cubic LuMg (110)/zircon-type NbBO4 (110) Schottky contact | ML-r2SCAN+rVV10 with HSE06 band edges (remark: this method failed a lab check) | n-type barrier height 0.44 eV
inverse perovskite Ti3InN (100)/tetragonal BaTiO3 (100) Schottky contact | ML-r2SCAN+rVV10 with HSE06 band edges (remark: this method failed a lab check) | n-type barrier height 0.28 eV
cubic Laves phase NdMg2 (100)/palmierite-type Ba3V2O8 (01-12) Schottky contact | ML-r2SCAN+rVV10 with HSE06 band edges (remark: this method failed a lab check; 4f levels left out) | n-type barrier height 0.50 eV
trigonal Ag2F (10-10)/cubic GaAs (100) Schottky contact, coincidence cell 2 | ML-r2SCAN+rVV10 with HSE06 band edges (remark: this method failed a lab check) | n-type barrier height 1.19 eV
tetragonal TaO2 (100)/hexagonal ZnS (0001)A [4H polytype] Schottky contact | ML-r2SCAN+rVV10 with HSE06 band edges (remark: this method failed a lab check) | n-type barrier height 1.06 eV
tetragonal MoSi2 (001)/orthorhombic Ag2BaSnSe4 (010) Schottky contact | ML-r2SCAN+rVV10 with HSE06 band edges (remark: this method failed a lab check) | n-type barrier height 0.74 eV
cubic TaC (100)/monoclinic BiVO4 (11-1) Schottky contact | ML-r2SCAN+rVV10 with HSE06 band edges (remark: this method failed a lab check) | n-type barrier height 0.32 eV
cubic SrHg (110)/tetragonal AlInP2 (001) [zincblende (100)] Schottky contact | ML-r2SCAN+rVV10 with HSE06 band edges (remark: this method failed a lab check) | n-type barrier height 0.99 eV
cubic ScPd3 (110)/cubic SiGe (110) Schottky contact | ML-r2SCAN+rVV10 with HSE06 band edges (remark: this method failed a lab check) | n-type barrier height 0.86 eV
I4/mmm TaNi2(001) on P-4m2 AlGaAs2(100) [zincblende (110)] | ML-r2SCAN+rVV10 with HSE06 band edges (remark: this method failed a lab check) | n-type barrier height 0.81 eV
cubic V3Sb (110)/hexagonal MoS2 (0001) Schottky contact | ML-r2SCAN+rVV10 with HSE06 band edges (remark: this method failed a lab check) | n-type barrier height 0.66 eV
trigonal Sc2C (01-11)/trigonal Li2ZrF6 (10-10) Schottky contact | ML-r2SCAN+rVV10 with HSE06 band edges (remark: this method failed a lab check) | n-type barrier height 0.88 eV